AgHg2LaTe4, ML-estimated band gap: 0.53 eV (RT)
We study TiGeO3, whose ML-estimated E_g is 1.78 eV.